Formula, Method, Remark, Work of separation [J m-2]
Ir (111) bonded to SrO-ended SrTiO3 (001) (cubic perovskite type), ML-r²SCAN+rVV10, this method failed a lab check, 0.90
Ag (111) bonded to LiNbO3 (11−20) (lithium niobate type), ML-r²SCAN+rVV10, this method failed a lab check, 0.61
Cu(001) on TiO2(101) (anatase structure), ML-r²SCAN+rVV10, this method failed a lab check, 0.95
Na(110) on BiOCl(001) (matlockite structure), ML-r²SCAN+rVV10, this method failed a lab check, 0.46
RuAl (110) bonded to V2O5 (001) (shcherbinaite type), ML-r²SCAN+rVV10, this method failed a lab check, 1.41
Ir (001) bonded to CaMoO4 (112) (scheelite type), ML-r²SCAN+rVV10, this method failed a lab check, 1.02
V (110) bonded to VC (110) (rock salt type), ML-r²SCAN+rVV10, this method failed a lab check, 6.09
Tl (0001) bonded to CaO (001) (rock salt type), ML-r²SCAN+rVV10, this method failed a lab check, 0.51
Ba(110) on ZnF2(100) (rutile structure), ML-r²SCAN+rVV10, this method failed a lab check, 1.96
Sr (111) bonded to NiSi (210) (MnP type), ML-r²SCAN+rVV10, this method failed a lab check, 2.27
Pd (111) bonded to MgGa2O4 (001) (spinel type), ML-r²SCAN+rVV10, this method failed a lab check, 1.09
CuAu(101) on La2SiO5(100) (X1 oxyorthosilicate structure), ML-r²SCAN+rVV10, this method failed a lab check, 0.89
Pt(111) on ZrN(001) (rock salt structure), ML-r²SCAN+rVV10, this method failed a lab check, 3.94
Mg(0001) on NaCl(110) (rock salt structure), ML-r²SCAN+rVV10, this method failed a lab check, 0.30
Ni (111) bonded to KBr (110) (rock salt type), ML-r²SCAN+rVV10, this method failed a lab check, 0.56
Pt3Sn (111) bonded to ZrO2 (001) (baddeleyite structure), ML-r²SCAN+rVV10, this method failed a lab check, 1.12